Predictions of a model fitted to DFT for real and hypothetical materials

Formula	Symmetry	Case	Method	Remark	Result
Co6 Ge4 Sc1	R-3m	neutral vacancy on the Sc sublattice, at the Sc-rich extreme	ML-DFT (r2SCAN)	-	formation energy E_f 2.6 eV
Ba1 Ga4 O7	Pnma	-	ML-DFT (r2SCAN)	-	low-frequency dielectric constant 13
Ir5 La8 Pt1	I-4	-	ML-DFT (r2SCAN)	-	bare plasma frequency ω_pl 2.1 eV
Zr19.7Si8.3Ti6.6O58.3N7.2 glass	-	-	ML-DFT (r2SCAN)	a learned potential made the glass	ε(0) 19